# Neural-network predictions

We ran ML-r²SCAN on Sr5Hf2Pa8Cu5 (P21/m) and found that its interband contribution to ε_2 at 0.75 eV is 57.
We ran ML-r²SCAN on orthorhombic Pt6AlY5 (#65) and found that its total DOS at the Fermi energy is 0.486 per eV per atom.